- amorphous B44Y34Fe22 oxynitride with 15% N: ML-r2SCAN+rVV10 (remark: a learned potential made the glass) density 4.1 g/cm³
- Al4GeO8 (P21), (100) slab: ML-DFT (r2SCAN) ionization energy 7.8 eV
- amorphous Nb17Te83: ML-r2SCAN with HSE06's shift (remark: a learned potential made the glass; this method failed a lab check) predicted Tauc gap 0.8 eV
- BaMnBO5 (P-1): ML-DFT (r2SCAN) shear modulus 34 GPa
- Sc2CoSi2 (C2/m), (13-1) slab: ML-DFT (r2SCAN) work function 3.8 eV
- amorphous W0.45Zr0.27Y0.18Si0.1O2.36: ML-r2SCAN+rVV10 (remark: a learned potential made the glass) density 5.4 g/cm³
- Rb14Pt17O24 (P6mm), (0001) slab: ML-DFT (r2SCAN) surface energy 0.4 J/m2
- amorphous Nb0.55Ti0.45O2.275: ML-r2SCAN with HSE06's shift (remark: a learned potential made the glass; this method failed a lab check) predicted Tauc gap 4.1 eV
- Be5Te6 (R-3m): ML-r2SCAN+rVV10 (remark: without LO-TO splitting) top optical phonon 544 cm-1
- TiGe4O10 (C2/c), (10-1) surface: ML-r2SCAN+rVV10 surface energy 1.3 J/m2
- ZnMn2O6 (P-31m), (10-10) slab: ML-r2SCAN+U surface energy 0.8 J/m2
- amorphous Zr56Ni44 oxide: ML-r2SCAN+rVV10 (remark: a learned potential made the glass) formation energy -3.0 eV/atom